1. CsK3Cu2As2 [Pm]: ML-r2SCAN+rVV10 shifted to the HSE06 gap long-wavelength refractive-index anisotropy 0.4
2. KRbYCdCl7 [P-31c]: ML-r2SCAN+rVV10 shifted to the HSE06 gap long-wavelength refractive-index anisotropy 0.013
3. C16H14O2 [P2_12_12]: ML-r2SCAN+rVV10 shifted to the HSE06 gap long-wavelength refractive-index anisotropy 0.24
4. CsGa4O(OH)3F8 [Pm]: ML-r2SCAN shifted to the HSE06 gap long-wavelength refractive-index anisotropy 0.018
5. K4Y2NiS6 [Cm]: ML-r2SCAN+rVV10 shifted to the HSE06 gap long-wavelength refractive-index anisotropy 0.15
6. Ac2SiCl2 [R-3m]: ML-r2SCAN+rVV10 shifted to the HSE06 gap long-wavelength refractive-index anisotropy 0.6
7. C8H4RaO4 [P2_1/c]: ML-r2SCAN+rVV10 shifted to the HSE06 gap long-wavelength refractive-index anisotropy 0.3
8. BaTiGe2O7 [Cmcm]: ML-r2SCAN shifted to the HSE06 gap long-wavelength refractive-index anisotropy 0.07